Surrogate-model predictions

- film of NiAl (110) on LaInO3 (100): surrogate r2SCAN+rVV10 (remark: this method failed a lab check: a work of adhesion's change between two substrates) ideal work of separation (W_sep) 1.67 J/m^2